# ML estimates for real and hypothetical materials (not calculations)

| Crystal | Space group | System | Method | Remark | Result |
|---|---|---|---|---|---|
| silver | - | Ti at infinite dilution | ML-r2SCAN | - | solution enthalpy referenced to the pure solute element 0.60 eV |
| CoNi₇Sb₈Mo | P2 | interstitial Sb diffusion, path: the easiest | ML-r2SCAN on a learned potential's paths | - | migration energy 0.56 eV |
| VSe | P63/mmc | neutral V vacancy, V-rich | ML-r2SCAN | - | defect formation enthalpy ΔH_f 1.29 eV |
| amorphous SiO2/HfO2 with an oxide layer of 50% Al and 50% Pr | - | - | ML-r2SCAN | a learned potential made the glass; this method failed a lab check; the HfO2 is largely crystalline | ΔV_th -0.328 V |
| junction between ZnₓCd₁₋ₓSe (x = 0.625) and GaSb on a (001) AlSb substrate | - | - | ML-HSE06 + spin-orbit coupling | this method failed a lab check | CBO (second layer − the first layer) 0.39 eV |
| La2Pt | R-3m | - | ML-r2SCAN | - | K_0 34.8 GPa |
| CaOsV | Amm2 | - | ML-r2SCAN | - | predicted energy gap 0.00 eV |
| P21/c Ca3WO6(10-1) on I4/mmm Ba2ZrO4(001) | - | - | ML-r2SCAN+rVV10 with HSE06 band edges | - | VBO (film − the substrate) -0.79 eV |